Machine-learning estimates, not calculations

crystal, case, theory, hopping barrier for long-range diffusion [eV]
α-quartz SiO2, vacancy-mediated As_O (V_O partner) in the +1 charge state, ML-predicted r2SCAN, 3.93